# Neural-network predictions for materials that may not exist (not calculations)

| compound | symmetry | theory | result |
|---|---|---|---|
| Mg4Ni2In3 | Fm-3m | ML-r²SCAN | bulk elastic modulus 66 GPa |
| Cs2TiSb2S6 | P-3 | ML-r2SCAN+rVV10 | hole mass 1.09 m_e |